Estimates for ideal, clean interfaces

- Pm-3m LaMg(110) on P21/m Pt6Si5(001): ML-predicted r2SCAN+rVV10 W_sep 3.36 J m-2
- IrAs3 (110) on a cubic CsPbBr3 (110) substrate: ML-predicted r2SCAN+rVV10 W_sep 0.79 J m-2